The following values are all machine-learning estimates of the named functional's results, rather than calculations or measurements. Some random noise has been added.

For reference, the surrogate HSE06 complex binding energy (sum of the two neutral formation energies minus that of the neutral pair) for the W interstitial next to La on the Si sublattice in HfSiO4 is about 7.0 eV.
The short answer is that the surrogate HSE06 binding energy (neutral pair relative to its separate neutral parts, positive if bound) for a defect pair in HfSiO4 (I41/amd) with a single W interstitial next to a single Ba atom replacing Hf is 7.1 eV.
Within the surrogate HSE06 approximation, the pair binding energy (energy of the isolated neutral defects minus that of the neutral pair) for the nearest-neighbour pair of interstitial Sc and As at a site normally held by S in zinc-blende ZnS takes the value 4.7 eV.
Density functional theory with surrogate HSE06 puts the neutral-pair binding energy for a defect pair in zinc-blende AlAs with vanadium at a site normally held by Al next to Co at an interstitial site at 1.30 eV.
Entry for a complex of substitutional Ta on the Zr site and a single Au interstitial at nearest-neighbour separation in ZrSiO4 (I41/amd) (remark: all defects neutral): surrogate HSE06 defect-defect binding energy = about 2.9 eV.
Turning to F at a site normally held by C as a nearest neighbour of a single Mn interstitial in SiC (P63mc) (remark: all defects neutral), the surrogate HSE06 defect-pair binding energy amounts to 3.7 eV.
Surrogate HSE06 | substitutional P on the Te site as a nearest neighbour of substitutional O on the Te site in ZnTe | neutral binding energy (referenced to the two isolated neutral defects, positive if pairing is favoured) | 0.3 eV
Method: surrogate HSE06; property: binding energy (drop in energy from two distant neutral defects to one neutral pair); structure: the nearest-neighbour configuration of substitutional Al on the La site and Zn substituting for La in La2O3 (P-3m1); value: 0.92 eV.
According to surrogate HSE06, the pairing energy (isolated neutral defects minus neutral pair, positive if bound) for vanadium at an interstitial site directly beside an extra Ni atom between lattice sites in cuprite Cu2O equals 0.9 eV.
The defect-pair binding energy for an extra Zr atom on the monolayer adjacent to a single Al adatom in monolayer WSe2 (remark: all defects neutral), according to surrogate HSE06, is 2.5 eV.
